Properties predicted by machine learning for known or invented materials (not calculations)

According to ML-r2SCAN, barium in silver at 500 K has a free energy of segregation to grain boundaries of -1.41 eV.